ML-HSE06 + spin-orbit coupling predicts that In0.0625Al0.9375As0.3125Sb0.6875/Al0.875Ga0.125As0.9375Sb0.0625 on GaAs(001) (remark: this method failed a lab check) has an electron barrier from the first layer into the second of 0.2 eV. ML-HSE06 + spin-orbit coupling predicts that Hg0.6875Cd0.3125S/Hg0.0625Mg0.9375S0.8125Te0.1875 on ZnSe0.5625Te0.4375(001) (remark: this method failed a lab check) has an electron barrier from the first layer into the second of 1.7 eV. ML-HSE06 + spin-orbit coupling gives In0.25Al0.75As0.25Sb0.75/In0.9375Ga0.0625P, pseudomorphic on GaAs(001) (remark: this method failed a lab check) an electron barrier from the first layer into the second of -0.2 eV. ML-HSE06 + spin-orbit coupling gives AlAs0.25P0.75/Al0.875Ga0.125As, pseudomorphic on GaAs(001) (remark: this method failed a lab check) an electron barrier from the first layer into the second of 0.4 eV. ML-HSE06 + spin-orbit coupling predicts that GaAs0.5625Sb0.4375/In0.5Ga0.5As, pseudomorphic on In0.277Al0.723As(110) (remark: this method failed a lab check) has an electron barrier from the first layer into the second of -0.4 eV. ML-HSE06 + spin-orbit coupling predicts that Al0.5Ga0.5As/InAs0.875P0.125, pseudomorphic on In0.1875Al0.8125As(001) (remark: this method failed a lab check) has an electron barrier from the first layer into the second of -0.9 eV. ML-HSE06 + spin-orbit coupling gives InAs0.4375P0.5625/Ge on Zn0.75Cd0.25Se(001) (remark: this method failed a lab check) an electron barrier from the first layer into the second of 0.2 eV. ML-HSE06 + spin-orbit coupling gives In0.3125Ga0.6875As0.125Sb0.875/In0.3125Al0.6875As0.875P0.125 on GaAs0.4375Sb0.5625(110) (remark: this method failed a lab check) an electron barrier from the first layer into the second of 0.2 eV. ML-HSE06 + spin-orbit coupling gives In0.3125Al0.5625Ga0.125As/GaAs on GaAs(001) (remark: this method failed a lab check) an electron barrier from the first layer into the second of -0.2 eV. ML-HSE06 + spin-orbit coupling predicts that In0.5Ga0.5As0.5P0.5/In0.1875Al0.375Ga0.4375As0.75Sb0.25, pseudomorphic on GaAs(001) (remark: this method failed a lab check) has an electron barrier from the first layer into the second of 0.3 eV. ML-HSE06 + spin-orbit coupling gives Cd0.375Mg0.625Se/Zn0.4375Cd0.4375Mg0.125Se on Hg0.25Zn0.75Se(001) (remark: this method failed a lab check) an electron barrier from the first layer into the second of -0.3 eV. ML-HSE06 + spin-orbit coupling gives In0.625Ga0.375As0.875P0.125/InAs on Hg0.25Mg0.75Se(001) (remark: this method failed a lab check) an electron barrier from the first layer into the second of -0.2 eV. ML-HSE06 + spin-orbit coupling predicts that AlAs0.9375P0.0625/Si0.8125Ge0.1875, pseudomorphic on GaAs(001) (remark: this method failed a lab check) has an electron barrier from the first layer into the second of -0.5 eV. ML-HSE06 + spin-orbit coupling predicts that In0.5Ga0.5P/Si0.125Ge0.875, pseudomorphic on InP(001) (remark: this method failed a lab check) has an electron barrier from the first layer into the second of -0.3 eV. ML-HSE06 + spin-orbit coupling predicts that Si0.5Ge0.5/Si0.46875Ge0.4375Sn0.09375, pseudomorphic on Si(001) (remark: this method failed a lab check) has an electron barrier from the first layer into the second of 0.0 eV. ML-HSE06 + spin-orbit coupling predicts that Cd0.3125Mg0.6875Te/Cd0.6875Mg0.3125Te, pseudomorphic on MgSe0.125Te0.875(110) (remark: this method failed a lab check) has an electron barrier from the first layer into the second of -0.3 eV.